1. Mg4Te3Se in I-42m, No. 121, (001) face: ML-RPBE adsorption energy of atomic carbon at the GGA-RPBE level 4.63 eV
2. Pt23OsCo24 in Cm, No. 8, (201) face: ML-r²SCAN NH3 adsorption energy (r2SCAN) -1.25 eV
3. InMg2 in P-62m, No. 189, (11-21) face: ML-r²SCAN Ead of Cl using r²SCAN -2.24 eV
4. Ba2Ir3 in P63/mmc, No. 194, (0001) face: an ML model of the study of adsorption in HSE06+D4 (starting from r²SCAN's structures) adsorption energy ΔE_H calculated with HSE06+D4 -0.65 eV
5. Co21B6Bi2 in P63/mcm, No. 193, (10-10) face: ML-r²SCAN Ead of F using r²SCAN -0.88 eV
6. CoAl2Hf2Te2 in R3m, No. 160, (01-12) face: ML-RPBE E_ads of NH2 (RPBE) -0.85 eV
7. MoN in P63/mmc, No. 194, (10-10) face: ML-r²SCAN Ead of F using r²SCAN -1.69 eV
8. PdTc3 in P63/mmc, No. 194, (0001) face: ML-RPBE adsorption energy of atomic oxygen at the GGA-RPBE level -0.80 eV
9. Fe2Ge in Pnma, No. 62, (100) face: ML-RPBE adsorption energy of atomic hydrogen at the GGA-RPBE level -0.14 eV
10. SnPt6Sc in R-3m, No. 166, (0001) face: ML-RPBE adsorption energy of atomic hydrogen at the GGA-RPBE level -0.39 eV
11. NbO2 in P42/mnm, No. 136, (100) face: ML-r²SCAN Ead of H using r²SCAN 0.02 eV
12. VTiSi4 in F222, No. 22, (001) face: ML-RPBE adsorption energy of atomic sulfur at the GGA-RPBE level -2.09 eV
13. InBi in F-43m, (211) surface: an ML model of the study of adsorption in HSE06+D4 (starting from r²SCAN's structures) E_ads of COOH (HSE06+D4) -0.22 eV
14. CrTi2Si6 in P6222, No. 180, (0001) face: ML-r²SCAN Ead of H using r²SCAN -0.21 eV
15. MnZr10P5 in I422, No. 97, (101) face: ML-RPBE adsorption energy of atomic hydrogen at the GGA-RPBE level -1.10 eV
16. FeAuO2 in P63/mmc, No. 194, (10-10) face: ML-RPBE E_ads of CO (RPBE) -0.34 eV
17. Sr2Au3Zn6 in P-62m, (11-20) surface: ML-RPBE adsorption energy of atomic nitrogen at the GGA-RPBE level 0.41 eV
18. V2O5 in P212121, No. 19, (010) face: an ML model of the study of adsorption in HSE06 (starting from r²SCAN's structures) H2O adsorption energy (HSE06) -0.79 eV
19. ThSmCN in R3m, No. 160, (01-12) face: an ML model of the study of adsorption in HSE06+D4 (starting from r²SCAN's structures) adsorption energy ΔE_N calculated with HSE06+D4 -1.44 eV
20. Pd3Sb4 in R-3m, No. 166, (10-14) face: an ML model of the study of adsorption in HSE06 (starting from r²SCAN's structures) H adsorption energy (HSE06) 0.20 eV
21. Sc6SiTe3Se2 in C2/m, No. 12, (201) face: an ML model of the study of adsorption in HSE06+D4 (starting from r²SCAN's structures) E_ads of CO (HSE06+D4) -1.29 eV
22. Sc2MgO4 in Fd-3m, No. 227, (100) face: an ML model of the study of adsorption in HSE06+D4 (starting from r²SCAN+D4's structures) E_ads of CO (HSE06+D4) -0.37 eV
23. Co3Ru3In2Al4 in P4/mmm, (001) surface: ML-RPBE adsorption energy of atomic hydrogen at the GGA-RPBE level -0.27 eV
24. Cu4Pr3Ba in P3m1, No. 156, (11-20) face: ML-RPBE adsorption energy of atomic hydrogen at the GGA-RPBE level -0.61 eV
25. Hf14Si7W9C8 in Cm, No. 8, (11-4) face: ML-r²SCAN H2O adsorption energy (r2SCAN) -1.22 eV
26. SnZr3C2Sb in P21/m, No. 11, (100) face: ML-RPBE adsorption energy of atomic oxygen at the GGA-RPBE level 0.16 eV
27. Be3Pd2Rh in P-3m1, No. 164, (11-20) face: ML-RPBE adsorption energy of atomic carbon at the GGA-RPBE level 2.77 eV
28. ScAg2Cd in Fm-3m, (110) surface: an ML model of the study of adsorption in HSE06+D4 (starting from r²SCAN's structures) E_ads of CO (HSE06+D4) -1.83 eV
29. CuNbIn2 in Pmma, (001) surface: ML-RPBE adsorption energy of atomic hydrogen at the GGA-RPBE level 0.02 eV
30. Zr8PN2 in C2/m, No. 12, (001) face: ML-r²SCAN Ead of H using r²SCAN -1.50 eV
31. Co in Fm-3m, (111) surface: ML-r²SCAN Ead of Cl using r²SCAN -1.38 eV
32. InZnYF7 in P21/c, No. 14, (100) face: an ML model of the study of adsorption in HSE06+D4 (starting from r²SCAN+rVV10's structures) E_ads of CO (HSE06+D4) -0.33 eV